Rough figures, taken from calculations and perturbed at random.

Within the approximate PBE0 approximation, the binding energy ($\mathrm{N_{O}}^{+1}$ + $\mathrm{Zr_{Sc}}^{+1}$ → ($\mathrm{N_{O}}$–$\mathrm{Zr_{Sc}}$)$^{+2}$, positive = bound) for N on O's site next to Zr on Sc's site in cubic Sc2O3 (Ia-3) takes the value about -0.4 eV.
Approximate r2SCAN+rVV10 with HSE06 band edges | the CuBS$_2$(101)/Sc$_2$O$_3$(100) heterointerface | VBO (CuBS$_2$ relative to Sc$_2$O$_3$) | about 2.25 eV
Density functional theory with approximate hybrid DFT (HSE06) puts the binding energy ($\mathrm{As_{Si}}^{-1}$ + $\mathrm{As_{Si}}^{-1}$ → ($\mathrm{As_{Si}}$–$\mathrm{As_{Si}}$)$^{-2}$, positive = bound) for a defect pair of an arsenic dopant on a silicon site and an arsenic dopant on a silicon site (AsSi–AsSi) in alpha-quartz SiO$_2$ (remark: the host may rearrange around As_Si–As_Si(-2)) at 0.86 eV.
System: interstitial chlorine at the interface of GaAs grown on (110)-oriented germanium (1.46×10¹⁴ atoms/cm²); functional: approximate hybrid DFT (HSE06); segregation energy relative to bulk germanium: about -0.4 eV.
For manganese substituted for aluminum or gallium at the interface between Al$_{0.25}$Ga$_{0.75}$As and the GaAs(001) substrate (1.56×10¹⁴ atoms/cm²), approximate hybrid DFT (HSE06) gives the E$_{seg}$ (relative to bulk Al$_{0.25}$Ga$_{0.75}$As) as -0.03 eV.
The predicted ΔΦ$_{Bn}$ for Sn for Si in plane 1 (site 2, with 2 Ti and 2 Si as neighbours) at a contact of amorphous Ti0.50Si0.50 on Si, sample 10, using approximate HSE06 (VASP, unrelaxed), is about -0.06 eV.
For a system consisting of LuSi/Si(111), with segregated N (remark: this method failed its lab check), the approximate r2SCAN with HSE06 band edges electron injection barrier is 0.1 eV.
Question: For cadmium substituted for gallium or indium at the interface between In$_{0.5}$Ga$_{0.5}$As and the InP(001) substrate (1.43×10¹⁴ atoms/cm²), what is the site-energy difference ΔE (In$_{0.5}$Ga$_{0.5}$As interior − InP interior) in approximate DFT (r2SCAN)? Answer: -0.3 eV.
Approximate PBE0 predicts the (+2/+1) defect level above the top of the valence band for a native oxygen interstitial ($\mathrm{O_{i}}$) in alpha-Al$_2$O$_3$ (R$\bar{3}$c, #167) (remark: the host may rearrange around O_i(+2)) to be 0.51 eV.
The approximate DFT (r2SCAN) prediction for the three-dimensional diffusion barrier (upper limit) of Mg migration by the vacancy mechanism in Ga2O3 (C2/m, β-phase, on Ga's site, paired with a vacancy of Ga, charge -4) (remark: The guest and the vacancy have formal charges of one sign, so they may repel, and be kept together only by the definition) is 2.87 eV.
For Ta migration by the interstitial mechanism in InGaAs2 (P-4m2, ordered zinc-blende, charge +2, unpaired electrons: 1) (remark: The search reached its limit of time before it had tried every likely hop, so a lower path is likelier than usual), the approximate DFT (r2SCAN) three-dimensional diffusion barrier (upper limit) is about 1.10 eV.
The approximate hybrid DFT (HSE06) number for the metastable (+2/+1) defect level below the bottom of the conduction band of Ti on Hf's site next to interstitial O in HfO2 (Pca21) is about 4.8 eV.
